# Values estimated by a neural network for possibly hypothetical materials

Calculations on CaSc4Al2NiSn3 in P2/m, #10 with ML-r2SCAN yield a modulus of rigidity of 41.0 GPa.
Calculations on amorphous Al47Se28Bi16Ge9 oxide with ML-r2SCAN+rVV10 (remark: a learned potential made the glass) yield a density ρ of 4.62 g/cc.
Calculations on BiVSe2 in R-3m, #166 with ML-HSE06 yield a predicted band-gap energy of 0.00 eV.
With ML-HSE06, we obtain for N2CrSe6 in C2/m a predicted band-gap energy of 0.00 eV.
With ML-r2SCAN+rVV10, we obtain for the Ni(111)/HfSi(210) interface (remark: this method failed a lab check) an interfacial cleavage energy of 3.98 J/m².
With ML-r2SCAN+rVV10 with HSE06 band edges, we obtain for a Sb_{Sc} center in In2ScSb3 in I-4m2, #119 (remark: further charges may be stable) an E(0/1+) - E_VBM of 0.43 eV.
With ML-HSE06, we obtain for the (1 -1 0) Rb6Os3Au2O14 surface in P1, #1 (from the bulk band edges) an ionization energy of 4.82 eV.
Calculations on YNi deposited on Ge(111) with ML-r2SCAN with HSE06 band edges (remark: this method failed a lab check) yield an n-type barrier height of 0.43 eV.
Calculations on Cr on Sc's site in Sc3GaO6 in R-3 (in the growth that favours it most) with ML-r2SCAN with HSE06 band edges (remark: further charges may be stable) yield a formation energy with the Fermi level at midgap of 0.47 eV.
With an ML model of the study of adsorption in HSE06 (starting from r2SCAN+rVV10's structures), we obtain for the (0 1 0) GeN surface in Cmcm, #63 a HSE06-calculated oxygen adsorption energy ΔE_O of 1.67 eV.
With ML-r2SCAN, we obtain for SrSc4Al5 in P4/mmm, #123 a modulus of rigidity of 36.8 GPa.
With ML-r2SCAN, we obtain for a V_{Hf}^0 center in Hf3Zn2P3Pd in Pbam, #55 (Hf-rich chemical potentials) a defect formation energy of 1.88 eV.
Calculations on Sr7Li2Ca8Mg7N14O2 in P-1, #2 with ML-r2SCAN yield a modulus of rigidity of 55 GPa.
With ML-r2SCAN, we obtain for the (1 -1 0) AgCd3GaS5 surface in P1, #1 an E_surf of 0.41 J/m².
With ML-r2SCAN, we obtain for Ga at infinite dilution in Sn in I41/amd, #141 a dissolution energy from the elemental solute of 0.26 eV.
Calculations on a Se_{P} center in SrCaP2 in P-62m, #189 with ML-r2SCAN+rVV10 with HSE06 band edges (remark: further charges may be stable) yield an E(0/1+) - E_VBM of 0.18 eV.